Neural-network predictions for known or invented materials (not first-principles results).

C2/m Al2O3(100) on I4/mmm Sr4P2O(001) by ML-r2SCAN+rVV10 -> dipole potential step across the interface 0.59 eV
film of CeO2(110) on trigonal GeO2(10-10) by ML-r2SCAN+rVV10 -> dipole potential step across the interface -3.28 eV
film of La2SiO5(100) on SrS(100) by ML-r2SCAN+rVV10 -> dipole potential step across the interface -0.75 eV
film of ZrSe3(001) on GdGaO3(100) by ML-r2SCAN+rVV10 -> dipole potential step across the interface -0.34 eV
film of Fe(110) on BeSe(111)A by ML-r2SCAN+rVV10 -> dipole potential step across the interface 0.81 eV
film of NbTe2(20-1) on BaSnO3(100) by ML-r2SCAN+rVV10 -> dipole potential step across the interface -0.30 eV
film of MgAg(110) on trigonal Si3N4(10-10) by ML-r2SCAN+rVV10 -> dipole potential step across the interface -0.61 eV
film of V3Ge(111) on LaInO3(110) by ML-r2SCAN+rVV10 -> dipole potential step across the interface 0.66 eV